These calculated values have been blurred a little, so none is exact

Compound	Symmetry	Case	Theory	Remark	Result
4H-SiC	P63mc	substitutional B on the Si site and interstitial O on neighbouring sites	approximate HSE06	B_Si–O_i can rearrange into a lower defect	binding energy (positive if they attract) (between neutral defects) 2.4 eV
monoclinic HfO2	-	W substituting for Hf paired with a V_Hf vacancy	approximate HSE06	the host may rearrange around W_Hf–v_Hf(0); W_Hf–v_Hf can rearrange into a lower defect; the host may rearrange around v_Hf(0)	binding energy of the neutral pair 3.35 eV